Surrogate-model predictions

Formula	Symmetry	System	Method	Result
polar orthorhombic HfO2	-	Fe_i migration, q=+2	ML-hybrid DFT (HSE06)	migration barrier 2.92 eV
4H-SiC	P6_3mc	C-As pair (C_i–As_C)	ML-hybrid DFT (HSE06)	binding energy (positive if they attract) (As_C(+1) + C_i(+1) → As_C–C_i(+2)) -0.32 eV